Machine-learning estimates, not calculations

With ML-estimated HSE06, we obtain for the Mo_Zn-Zn_i pair in wurtzite ZnO (P63mc) a binding energy (positive if they attract) (between neutral defects) of 0.19 eV.
Calculations on Ba on Zr's site next to Sc on Zr's site in baddeleyite (ZrO2) with ML-estimated HSE06 yield a complex binding energy with E_F at the conduction band's bottom of -0.16 eV.
Calculations on B on Al's site next to Te on N's site in wurtzite AlN (P63mc) with ML-HSE06 yield a stabilization energy of the pair in B_Al(0) + Te_N(-1) → B_Al–Te_N(-1) of 2.04 eV.
With surrogate HSE06, we obtain for one N atom in an interstitial position immediately neighbouring In substituting for Hf in monoclinic HfO2 a binding energy for In_Hf(-1) + N_i(+3) → In_Hf–N_i(+2) of 1.35 eV.
Calculations on In on Ge's site next to interstitial Cl in rutile GeO2 (P42/mnm) with surrogate HSE06 yield a binding energy (positive if they attract) (In_Ge(0) + Cl_i(+1) → In_Ge–Cl_i(+1)) of 0.96 eV.
Calculations on a nearest-neighbor pair of O substituting for N and Ge at a B site in h-BN (P63/mmc) with ML-predicted HSE06 yield a binding energy of the pair in charge state 0 of 3.04 eV.
Calculations on a single I atom replacing O and a single C atom replacing O side by side in α-Al2O3 with ML-HSE06 yield a binding energy (positive if they attract) (C_O(-2) + I_O(+1) → C_O–I_O(-1)) of 2.05 eV.
Calculations on a single Br atom replacing N next to Na on the Ga sublattice in wurtzite GaN (P63mc) with ML-estimated HSE06 yield a binding energy (positive if they attract) (Br_N(+2) + Na_Ga(0) → Br_N–Na_Ga(+2)) of 1.3 eV.
Calculations on a complex of a single Li atom replacing Zr and the Cu-on-Si substitution at nearest-neighbour separation in zircon (ZrSiO4) with surrogate HSE06 yield a binding energy associated with Cu_Si(0) + Li_Zr(+1) → Cu_Si–Li_Zr(+1) of 1.19 eV.
With ML-predicted HSE06, we obtain for the O vacancy adjacent to the Na interstitial in zircon-type HfSiO4 a binding energy (positive if they attract) (v_O(+2) + Na_i(+1) → v_O–Na_i(+3)) of -0.34 eV.
Calculations on the nearest-neighbour pair of a single Mg atom replacing Ga and W substituting for Ga in beta-Ga2O3 (C2/m) with estimated HSE06 yield a complex binding energy with E_F at the host's own trapped hole's level of 0.57 eV.
With ML-predicted HSE06, we obtain for Cu on Si's site next to Ga on Si's site in zinc-blende SiGe (F-43m) (an ordered alloy) a stabilization energy of the pair in Cu_Si(-2) + Ga_Si(-1) → Cu_Si–Ga_Si(-3) of -0.47 eV.